Zr6FeAl2 contact on Ge(111) / ML-r2SCAN / areal energy density of the interface: -0.49 J/m2
VPd2 contact on 6H-SiC(000-1) / ML-r2SCAN / areal energy density of the interface: 1.10 J/m2